| compound | symmetry | method | result |
|---|---|---|---|
| Hg2SnSiP4 | I-4 | ML-DFT-r2SCAN | maximum effective transverse piezoelectric coefficient e_31,f 0.25 C/m2 |
| holmium digallide (HoGa2) | P6/mmm | ML-DFT-r2SCAN | r.m.s. Fermi speed 7.5 ×10⁵ m/s |
| Ag2HgS2 | P2_1/c | ML-DFT-r2SCAN | phonon cut-off frequency ν_max 344 cm⁻¹ |
| La2Zn2Sn2Ru5Pt5 | Immm | ML-DFT-r2SCAN | formation energy E_f calculated with spin–orbit coupling (SOC) -0.5 eV/atom |